SnSe(121) [P42/m, No. 84] | ML-r2SCAN+rVV10 | specific surface energy 0.28 J/m²